Crystal, Theory, Remark, Work of separation [J/m^2]
film of cubic KF(100) on cubic CsH(100), ML-r2SCAN+rVV10, this method failed a lab check, 0.24
CuZn(110)/Ni2Si(101) interface, ML-r2SCAN+rVV10, this method failed a lab check, 3.24